A fitted model's guesses (not calculations)

| Formula | Space group | System | Method | Remark | Result |
|---|---|---|---|---|---|
| monoclinic arsenic(II) sulfide (As₄S₄) | C2/c | Hᵢ center | an ML model of the study of a defect (r2SCAN+rVV10, against HSE06's band edges) | further charges may be stable | defect formation energy E_f (EF at midgap, most favorable chemical potentials) 1.54 eV |
| rhombohedral hafnium disulphide (HfS₂) | R-3m | Al_{Hf} center, growth conditions giving the lowest defect formation energy | ML-r2SCAN+rVV10 with HSE06 band edges | further charges may be stable | defect formation energy with EF halfway between the VBM and CBM 0.93 eV |